ML-DFT-PBEsol predicts that Nb3BS in C2 has a shear modulus of 115 GPa. ML-r2SCAN+rVV10 gives V_Be^× in intermetallic Sc2BeCoBi4 in I-4m2 (Be-rich growth conditions) a formation energy of -0.02 eV. ML-DFT-r2SCAN predicts that Y5Ga3 in P63/mcm has a plasma frequency of 1.65 eV. ML-r2SCAN+U+rVV10 predicts that (NH4)2PdF6 in P63mc has an electron effective mass of 2.13 electron masses. ML-HSE06 + spin-orbit coupling predicts that Zn0.3125Cd0.6875Se/In0.375Al0.625As0.875P0.125 on InP(001) (remark: this method failed a lab check) has an electron barrier from the first layer into the second of 0.70 eV. ML-DFT-r2SCAN gives NbCr2FeP4 (niobium chromium iron phosphide) in Amm2 (remark: without LO-TO splitting) a highest zone-center phonon of 423 cm⁻¹. an ML model of a dielectric-dependent hybrid + spin-orbit coupling gives the junction between PbTiO3 and LaSc0.75Al0.25O3 on a (001) KTaO3 substrate (remark: this method failed a lab check) an electron barrier from the first layer into the second of 2.87 eV. ML-DFT-HSE06 predicts that Tl_Pb in NaPbB5O9 in P21/c (remark: further charges may be stable) has a transition level above valence band (+1/0) of 1.57 eV.